Task: estimate the ML-DFT (r2SCAN) result for a (10-16)-oriented surface of Ti2GaC (P6_3/mmc, hexagonal).
Answer: surface energy 2.27 J/m2

Task: estimate the ML-DFT (r2SCAN) result for a (01-1)-oriented surface of Hf7ZrO16 (P1, triclinic).
Answer: surface energy 1.48 J/m2

Task: estimate the ML-DFT (r2SCAN) result for a (11-20)-oriented surface of La3Y4Zn2Ir2Pd (P3m1, trigonal).
Answer: surface energy 1.01 J/m2

Task: estimate the ML-DFT (r2SCAN) result for a (10-11)-oriented surface of SrNb11B24 (R-3m, rhombohedral).
Answer: surface energy 2.68 J/m2